Machine-learning estimates, not calculations

When a film of monoclinic HfTe3(001) on cubic MgAg(111) is calculated with estimated r²SCAN+rVV10, the work of separation per unit area is 1 J m⁻². We ran estimated r²SCAN+rVV10 on a film of orthorhombic SrCaSi(100) on c-BN(111)A and found that its work of separation per unit area is 1.8 J m⁻². When a film of cubic HoTe(100) on cubic AgSbF6(100) is calculated with estimated r²SCAN+rVV10 (remark: this method failed a lab check: work of separation), the work of separation per unit area is 2.3 J m⁻². When a film of cubic Ca(100) on cubic Pd3Sn(110) is calculated with estimated r²SCAN+rVV10, the work of separation per unit area is 3.1 J m⁻². When P21/m Ta2Se3(10-1) on Pnma TiB(001) is calculated with estimated r²SCAN+rVV10, the work of separation per unit area is 1.6 J m⁻². We ran estimated r²SCAN+rVV10 on a film of B2 TiTc(110) on orthorhombic Sr2SnS4(010) (remark: this method failed a lab check: work of separation) and found that its work of separation per unit area is 1.6 J m⁻². We ran estimated r²SCAN+rVV10 on a film of hexagonal Ti5Si3(10-10) on C15 YNi2(100) and found that its work of separation per unit area is 3.8 J m⁻². We ran estimated r²SCAN+rVV10 on a film of hexagonal Ti(0001) on cubic GaP(100) (remark: this method failed a lab check: work of separation) and found that its work of separation per unit area is 3.6 J m⁻². When a film of tetragonal TiAl(001) on cubic AlP(111)B is calculated with estimated r²SCAN+rVV10 (remark: this method failed a lab check: work of separation), the work of separation per unit area is 3.7 J m⁻². When a film of cubic ErSb(100) on rock-salt ThSe(100) is calculated with estimated r²SCAN+rVV10, the work of separation per unit area is 1.4 J m⁻². We ran estimated r²SCAN+rVV10 on a film of 1T-PdTe2(0001) on tetragonal FePt(101) and found that its work of separation per unit area is 1.9 J m⁻². We ran estimated r²SCAN+rVV10 on a Cu(111)/OsB2(210) (ruthenium diboride type) stack (remark: this method has passed no lab check, and failed one on pairs that react) and found that its interface separation energy is 3.2 J m⁻². We ran estimated r²SCAN+rVV10 on a film of body-centered tetragonal In(101) on fcc Pd(111) and found that its work of separation per unit area is 3.3 J m⁻². We ran estimated r²SCAN+rVV10 on a film of rhombohedral Zr3O(11-23) on tetragonal TaMoN(001) and found that its work of separation per unit area is 3.2 J m⁻². When a Zr(0001)/Mo-terminated SrMoO3(001) (cubic perovskite type) stack is calculated with estimated r²SCAN+rVV10 (remark: this method has passed no lab check, and failed one on pairs that react), the interface separation energy is 3.7 J m⁻². We ran estimated r²SCAN+rVV10 on Fm-3m Cu(110) on Fm-3m Li2Te(111) (remark: this method failed a lab check: work of separation) and found that its work of separation per unit area is 0.9 J m⁻².